Within ML-r2SCAN with HSE06 band edges, a Ta₂Se contact to 3C-SiC(100) (remark: this method failed a lab check) is found to have an electron Schottky barrier of 0.3 eV.